These calculated values have been blurred a little, so none is exact

approximate r2SCAN predicts that Se substituting P and migrating via a P vacancy in the +2 charge state in InP (zinc-blende) (remark: The guest and the vacancy have formal charges of one sign, so they may repel, and be kept together only by the definition) has a migration barrier (in all three dimensions) of 2.06 eV.

approximate HSE06 gives migration of interstitial calcium in SiC [F-43m] (3C, charge +2) a migration enthalpy (in all three dimensions) of 1.53 eV.

approximate HSE06 predicts that substitutional C on the O sublattice beside a Ba_Hf substitution in monoclinic HfO2 (remark: the host may rearrange around Ba_Hf(0)) has a binding energy for all-neutral constituents of 5.25 eV.

approximate HSE06 gives Ti migration by the interstitial mechanism in C [Fd-3m] (diamond-cubic, charge 0) a long-range migration barrier (in all three dimensions) of 1.85 eV.

approximate r2SCAN gives migration of interstitial Al in Ga2O3 [C2/m] (β-phase, charge +3) a rate-limiting migration barrier (along [0 0 1]) of 1.49 eV.

approximate HSE06 predicts that Au on Si's site next to interstitial Si in diamond cubic Si (remark: Au_Si–Si_i(0) has rearranged away from the named sites) has a neutral-state association energy of 3.18 eV.